Machine-learning estimates, not calculations

Cu3Au(111) on LiGaO2(100) (β-NaFeO2 structure) by surrogate r2SCAN+rVV10 (remark: this method failed a lab check: a work of adhesion's change between two substrates) -> interfacial cleavage energy 1.55 J/m2
cubic TlBr (110)/spinel ZnCr2O4 (100) stack by surrogate r2SCAN+rVV10 -> work of separation (WoS) 0.99 J/m2
Pd(111) on Ga-ended Ti2GaC(0001) (211 MAX structure) by surrogate r2SCAN+rVV10 (remark: this method has passed no lab check, and failed one on pairs that react) -> interfacial cleavage energy 4.27 J/m2
cubic Ca (110)/palmierite-type Ba3P2O8 (0001) stack by surrogate r2SCAN+rVV10 (remark: this method failed a lab check: work of separation) -> work of separation (WoS) 0.6 J/m2
cubic CdF2 (110)/monoclinic GdNbO4 (010) stack by surrogate r2SCAN+rVV10 -> work of separation (WoS) 1.01 J/m2
tetragonal CuAu (110)/tetragonal Nb4O5 (101) stack by surrogate r2SCAN+rVV10 -> work of separation (WoS) 2.21 J/m2
Li(110) on Li3PO4(010) (lithiophosphate structure) by surrogate r2SCAN+rVV10 (remark: this method failed a lab check: a work of adhesion's change between two substrates) -> interfacial cleavage energy 0.67 J/m2
interface between Cu3Au (111) and BeAl2O4 (100) (olivine type) by surrogate r2SCAN+rVV10 (remark: this method failed a lab check: a work of adhesion's change between two substrates) -> interfacial cleavage energy 1.53 J/m2
hexagonal Tm (10-10)/cubic CsBr (110) stack by surrogate r2SCAN+rVV10 (remark: this method failed a lab check: work of separation) -> work of separation (WoS) 0.54 J/m2
NaTl-type LiGa (111)/fluorite-type DyH2 (111) stack by surrogate r2SCAN+rVV10 -> work of separation (WoS) 1.02 J/m2
fcc Cu (100)/tetragonal Ta3B2 (100) stack by surrogate r2SCAN+rVV10 -> work of separation (WoS) 3.84 J/m2
cubic LaN (100)/cubic LiBr (100) stack by surrogate r2SCAN+rVV10 -> work of separation (WoS) 0.68 J/m2
Cmcm BaPd(010) on P42/mnm RuIn3(001) by surrogate r2SCAN+rVV10 (remark: this method failed a lab check: work of separation) -> work of separation (WoS) 1.37 J/m2
interface between Nb (110) and CaO (001) (rock salt type) by surrogate r2SCAN+rVV10 (remark: this method failed a lab check: a work of adhesion's change between two substrates) -> interfacial cleavage energy 1.13 J/m2
tetragonal BaNb4O6 (001)/δ-UO3 (100) stack by surrogate r2SCAN+rVV10 (remark: this method failed a lab check: work of separation) -> work of separation (WoS) 1.63 J/m2
Fd-3m TiW(100) [bcc (100)] on P42/mnm CoGa3(100) by surrogate r2SCAN+rVV10 -> work of separation (WoS) 3.95 J/m2